Properties predicted by machine learning for possibly hypothetical materials (not calculations)

When VPd3 on BAs(001) is calculated with ML-r²SCAN, the interfacial energy is 0.62 J/m2.
When ordered CdGe₀.₅Si₀.₅As₂ (I-4, No. 82) (evaluated at temperature T = 300 K) is calculated with ML-r²SCAN, the isotopically pure lattice thermal conductivity is 6.9 W/(m K).
We ran ML-r2SCAN and HSE06 on Fe₂AlEr₄B₇O₂₀ (P2₁/c, No. 14) and found that its total (electronic + ionic) dielectric constant is 10.9.
We ran ML-HSE on the Ca₂As₂S₆(11-1) surface (P2₁/c, No. 14) (from the bulk band edges) and found that its ionization potential (IP) is 6.54 eV.